Within ML-DFT-r2SCAN, an AlCr gate electrode on amorphous SiO<sub>2</sub> (remark: a learned potential made the glass; this method failed a lab check) is found to have an effective work function of 3.89 eV.